Predictions of a model fitted to DFT.

Crystal	Symmetry	System	Functional	Frequency ω at which the normalized cumulative κ$_{L}$ reaches 50% [1/cm]
Rb5Nb2Se4Cl9	Immm	at 300 K	ML-r²SCAN+rVV10	25.2